At the ML-r2SCAN level, PuPtSnO6 (space group P4/mbm, No. 127) shows a hole effective mass of 3.3 m_e.

At the ML-r2SCAN with HSE06 band edges level, nitrogen replacing oxygen (NO) in BeKPO4 (space group Pna21, No. 33) (growth conditions most conducive to defect formation) (remark: further charges may be stable) shows a formation energy (EF = Eg/2) of 1.89 eV.